# ML estimates (not simulated directly)

At the ML-r²SCAN, quasi-harmonic to first order level, eta′-Cu6Sn5 shows an α_V/3 at room temperature (r2SCAN) of 17.6 10⁻⁶/K.
At the ML-r2SCAN meta-GGA level, crystalline HfVN2/amorphous Al2O3, interfacial oxygen 7 nm⁻² (remark: a learned potential made the glass; this method failed a lab check) shows a gate electrode EWF of 5.14 eV.
According to ML-r2SCAN meta-GGA, triclinic InLaO6Te (space group P1) has a CBM effective mass of 0.49 m0.
According to an ML model of a dielectric-dependent hybrid + spin-orbit coupling, NaSbO3/LaScO3 on YAl0.25Lu0.75O3(001) (remark: this method failed a lab check) has a valence band discontinuity ΔE_v (positive if higher in NaSbO3) of -0.67 eV.
At the ML-r²SCAN+rVV10 level, amorphous Ga46Sn33In21 oxide (remark: a learned potential made the glass) shows a mass density of 6.15 g/cm3.
According to ML-r2SCAN meta-GGA, Sc2Ga3Ba3 (space group Pmmm) has a compression modulus of 31.0 GPa.
According to ML-r²SCAN+rVV10, a (100)-oriented surface of triclinic GeNa4S4 (space group P-1) has a surface energy γ of 0.38 J m⁻².
At the ML-r²SCAN+rVV10 level, amorphous antimony-tellurium-selenium (14 at.% Sb, 24 at.% Te and 62 at.% Se) (remark: a learned potential made the glass) shows a formation energy E_f of 0.02 eV/atom.
At the ML-r²SCAN with HSE06 band edges level, a K_{Ba} center in orthorhombic BaO3Ti (space group C2221) (in the growth that favours it most) (remark: further charges may be stable) shows an energy of defect formation with the Fermi level at the gap centre of 0.07 eV.
At the ML-r²SCAN with HSE06's shift level, amorphous Ge19.5Ti9.6Pb6.4O64.5 (remark: a learned potential made the glass; this method failed a lab check) shows a predicted Tauc bandgap E_g of 4.26 eV.
According to ML-r2SCAN meta-GGA, crystalline Mo3NbN4 on amorphous HfO2 with 4.5 O/nm² between them (remark: a learned potential made the glass; this method failed a lab check) has a gate electrode EWF of 4.95 eV.
At the ML-r2SCAN meta-GGA level, the (01-12) surface of Ni2SnTa2O9 (space group R-3c) shows an E_vac − E_VBM of 6.72 eV.
According to ML-r²SCAN with HSE06 band edges, a NbCrN/O-terminated diamond(001) stack (remark: this method failed a lab check) has an E_c − E_F at the interface of 3.31 eV.
At the ML-r2SCAN meta-GGA level, amorphous Ti3H2 (density 2.467 g/cm³) (remark: a learned potential made the glass) shows a dielectric constant κ (static) of 16.0.
At the ML-r²SCAN+rVV10 level, a CdBr2(0001) (P63mc) [4H polytype]/CdTe(110) (F-43m) junction (remark: this method failed a lab check) shows a separation work of 0.15 J m⁻².
At the ML-r²SCAN+rVV10 with HSE06 band edges level, single-layer PtS2 supported on Zr(0001) (remark: this method failed a lab check) shows an E_c − E_F at the interface of 1.83 eV.